## SnGeWO6 (P42nm)
ML-r2SCAN results
remark: without LO-TO splitting
ω_max(Γ): 819 1/cm

## CsPrW2O8 (Pccm)
ML-r2SCAN results
remark: without LO-TO splitting
ω_max(Γ): 958 1/cm

## CaZn2Ga2N4 (Cm, #8)
ML-r2SCAN results
remark: without LO-TO splitting
ω_max(Γ): 692 1/cm

## Tb2SmGaO6 (P21/c, #14)
ML-r2SCANh results
remark: without LO-TO splitting
ω_max(Γ): 652 1/cm

## MgHgSi2As4 (I-4, #82)
ML-r2SCANh results
remark: without LO-TO splitting
ω_max(Γ): 400 1/cm

## Hf6Co16Si7 (Fm-3m)
ML-r2SCAN results
remark: without LO-TO splitting
ω_max(Γ): 454 1/cm

## PaTa3O6 (R3)
ML-r2SCAN results
remark: without LO-TO splitting
ω_max(Γ): 656 1/cm

## LaYMgO4 (Pbcm)
ML-PBE0 results
remark: without LO-TO splitting
ω_max(Γ): 682 1/cm

## ZnInF5 (C2/c, #15)
ML-r2SCAN+U results
remark: without LO-TO splitting
ω_max(Γ): 590 1/cm

## Al3H7S (P3m1, #156)
ML-r2SCAN+rVV10 results
remark: without LO-TO splitting
ω_max(Γ): 2111 1/cm

## WNiP2 (P63/mmc, #194)
ML-r2SCAN results
remark: without LO-TO splitting
ω_max(Γ): 426 1/cm

## SrBiO2F (Cmcm, #63)
ML-r2SCAN results
remark: without LO-TO splitting
ω_max(Γ): 578 1/cm

## Cd2TeMoO8 (P1, #1)
ML-HSE06 results
remark: without LO-TO splitting
ω_max(Γ): 899 1/cm

## LaLu7W7O29F8 (C2/m, #12)
ML-r2SCAN results
remark: without LO-TO splitting
ω_max(Γ): 963 1/cm

## RaTa2O6 (Pbam)
ML-r2SCANh results
remark: without LO-TO splitting
ω_max(Γ): 889 1/cm

## Ti3P10C6 (Im-3m)
ML-r2SCAN results
remark: without LO-TO splitting
ω_max(Γ): 976 1/cm